Machine-learning estimates, not calculations

| compound | theory | work of separation [J/m²] |
|---|---|---|
| tetragonal CoSn2(100)/L21 Co2FeAl(110) | ML-estimated r2SCAN+rVV10 | 2.3 |
| B2 ErMg(110)/trigonal TiTe2(0001) | ML-estimated r2SCAN+rVV10 | 1.7 |